Machine-learning estimates, not calculations

{"compound": "film of trigonal Ta₂C (0001) on hexagonal Ba₄Ta₂O₉ (0001)", "method": "ML-estimated r2SCAN+rVV10", "remark": "this method failed a lab check: work of separation", "ideal work of separation [J/m²]": 0.46}
{"compound": "film of cubic SrTl (100) on monoclinic As₂S₃ (010)", "method": "ML-estimated r2SCAN+rVV10", "remark": "this method failed a lab check: work of separation", "ideal work of separation [J/m²]": 1.66}
{"compound": "Cmcm LaRh(010) on I4/mmm In(110)", "method": "ML-estimated r2SCAN+rVV10", "ideal work of separation [J/m²]": 1.77}
{"compound": "film of tetragonal Zr₉S₂ (001) on L12 Ni₃Si (100)", "method": "ML-estimated r2SCAN+rVV10", "ideal work of separation [J/m²]": 4.58}
{"compound": "P4/mmm MnAl(001) on Pm-3m LaCd(111)", "method": "ML-estimated r2SCAN+rVV10", "ideal work of separation [J/m²]": 2.35}
{"compound": "film of hexagonal Ru (101̄1) on trigonal Co₂AlSi₂ (0001)", "method": "ML-estimated r2SCAN+rVV10", "ideal work of separation [J/m²]": 4.52}
{"compound": "Pt (001)/TiO2-terminated BaTiO₃ (001) interface", "method": "ML-estimated r2SCAN+rVV10", "remark": "this method failed a lab check: a work of adhesion's change between two substrates", "ideal work of separation [J/m²]": 1.49}
{"compound": "film of trigonal Ta₂C (101̄0) on rhombohedral B₆P (0001)", "method": "ML-estimated r2SCAN+rVV10", "remark": "this method failed a lab check: work of separation", "ideal work of separation [J/m²]": 5.65}
{"compound": "film of tetragonal PbF₄ (001) on orthorhombic Zn₂SnO₄ (001) [spinel (100)]", "method": "ML-estimated r2SCAN+rVV10", "ideal work of separation [J/m²]": 0.96}
{"compound": "film of orthorhombic Ru₂Si (001) on cubic Si (100)", "method": "ML-estimated r2SCAN+rVV10", "remark": "this method failed a lab check: work of separation", "ideal work of separation [J/m²]": 4.44}
{"compound": "Pm-3m Ni3Si(110) on P-3m1 HfS2(0001)", "method": "ML-estimated r2SCAN+rVV10", "remark": "this method failed a lab check: work of separation", "ideal work of separation [J/m²]": 1.72}
{"compound": "film of hexagonal Pt₂B (101̄0) on hexagonal AlN (101̄0)", "method": "ML-estimated r2SCAN+rVV10", "remark": "this method failed a lab check: work of separation", "ideal work of separation [J/m²]": 2.87}
{"compound": "film of cubic TiC (100) on rhombohedral HgIn (101̄4)", "method": "ML-estimated r2SCAN+rVV10", "ideal work of separation [J/m²]": 1.29}
{"compound": "R-3m Pt2Te3(0001) on I4/m Ta4N5(001)", "method": "ML-estimated r2SCAN+rVV10", "ideal work of separation [J/m²]": 1.03}
{"compound": "film of rhombohedral NaTmS₂ (101̄4) on monoclinic Y₂Si₂O₇ (110)", "method": "ML-estimated r2SCAN+rVV10", "ideal work of separation [J/m²]": 0.92}
{"compound": "Pd (111)/Bi₂O₃ (1̄01) interface", "method": "ML-estimated r2SCAN+rVV10", "remark": "this method failed a lab check: a work of adhesion's change between two substrates", "ideal work of separation [J/m²]": 1.2}
{"compound": "Pm-3m TbMg(100) on Fm-3m K2O(110)", "method": "ML-estimated r2SCAN+rVV10", "remark": "this method failed a lab check: work of separation", "ideal work of separation [J/m²]": 1.42}
{"compound": "film of face-centered cubic Al (111) on tetragonal Mo₅Ge₃ (110)", "method": "ML-estimated r2SCAN+rVV10", "ideal work of separation [J/m²]": 3.32}
{"compound": "film of rutile-type IrO₂ (100) on cubic CoGa (111)", "method": "ML-estimated r2SCAN+rVV10", "ideal work of separation [J/m²]": 3.16}
{"compound": "film of trigonal BaMg₂As₂ (101̄1) on trigonal Hf₂N₂S (011̄1)", "method": "ML-estimated r2SCAN+rVV10", "ideal work of separation [J/m²]": 0.78}
{"compound": "Fm-3m Th(100) on Fm-3m Au(100)", "method": "ML-estimated r2SCAN+rVV10", "ideal work of separation [J/m²]": 3.54}
{"compound": "film of hexagonal TaB₂ (101̄1) on rhombohedral LaAlO₃ (101̄4)", "method": "ML-estimated r2SCAN+rVV10", "remark": "this method failed a lab check: work of separation", "ideal work of separation [J/m²]": 1.63}
{"compound": "P63/mmc Er(10-10) on P-3m1 Ta2C(0001)", "method": "ML-estimated r2SCAN+rVV10", "ideal work of separation [J/m²]": 3.5}
{"compound": "film of TiSi₂ (010) (Cmcm) on cubic ScN (100)", "method": "ML-estimated r2SCAN+rVV10", "remark": "this method failed a lab check: work of separation", "ideal work of separation [J/m²]": 1.84}